Estimates for ideal, clean interfaces

compound	method	remark	ideal work of separation [J/m2]
AgMg(110) on SiO2(100) (rutile structure)	ML-r2SCAN+rVV10	this method failed a lab check: a work of adhesion's change between two substrates	0.51
Cu$_{3}$Al (021) covered by Ag (110)	ML-r2SCAN+rVV10	-	2.62
Fm-3m NiSi2(111) on P42/mnm MgSb2O6(001)	ML-r2SCAN+rVV10	this method failed a lab check: work of separation	3.39
RbLuSe$_{2}$ (0001) covered by Ru (10$\bar{1}$1)	ML-r2SCAN+rVV10	this method failed a lab check: work of separation	0.48